Predictions of a model fitted to DFT for real and hypothetical materials.

At the ML-r2SCAN meta-GGA level, Al3 Ga2 Sc1 (P4/mmm) shows a states at Fermi level of 0.38 per eV per atom.
At the ML-r2SCAN meta-GGA level, Al7 Ba3 Pt14 (Imm2) shows a states at Fermi level of 0.34 per eV per atom.
According to ML-r2SCAN meta-GGA, Pt8Cu2Ga (C2/m) has a states at Fermi level of 0.7 per eV per atom.
At the ML-r2SCAN meta-GGA level, Ag3 Al1 Ge1 (Cmcm) shows a states at Fermi level of 0.27 per eV per atom.